Values estimated by a neural network.

formula, symmetry, case, functional, result
Ti₂Cu₂In, P4₂/mnm, (100)-oriented surface, an ML model of the study of adsorption in HSE06 (starting from r2SCAN's structures), HSE06 adsorption energy of O -2.67 eV
ordered Sc₂Al₀.₇₅Ga₂.₂₅Ru, P1, (10-2)-oriented surface, ML-RPBE, RPBE ΔE_ads(*N) -1.45 eV
SnZnMg, F-43m, (331) surface, an ML model of the study of adsorption in HSE06+D4 (starting from r2SCAN+rVV10's structures), E_ads(H) from HSE06+D4 -0.15 eV
ScTa₄Al₇CoRu, P-62m, (20-21)-oriented surface, ML-r2SCAN, r²SCAN adsorption energy of H -1.05 eV
Ca₃Ag₃Al, C2/m, (10-1)-oriented surface, an ML model of the study of adsorption in HSE06+D4 (starting from r2SCAN's structures), ΔE_ads(CH₃) at the HSE06-D4 level 0.19 eV
Zr₂VCrAs₂, Immm, (121)-oriented surface, ML-RPBE, RPBE ΔE_ads(*N) -1.92 eV
RuAlSi, P-1, (101) surface, ML-RPBE, CH₃ adsorption energy (RPBE) 0.43 eV
Ni-diopside (CaNiSi₂O₆), -, (110)-oriented surface, an ML model of the study of adsorption in HSE06+D4 (starting from r2SCAN's structures), E_ads(O) from HSE06+D4 3.10 eV
MnPd₇, C2/m, (100)-oriented surface, ML-RPBE, RPBE ΔE_ads(*N) 0.51 eV
Ta3Nb3Ge2C2, Pmm2, (001) surface, ML-RPBE, RPBE ΔE_ads(*H) -0.37 eV
Ca₂ScAg₃, P4/mmm, (111)-oriented surface, ML-r2SCAN, E_ads of H₂O (r2SCAN) -0.93 eV
MnPt₂Au₆, C2/m, (11-2)-oriented surface, ML-RPBE, RPBE ΔE_ads(*C) 3.18 eV